Surrogate-model predictions

Al2O3 (space group C2/m), interstitial Ba atom in charge state +2, θ-phase | ML-estimated r2SCAN | migration barrier 1.29 eV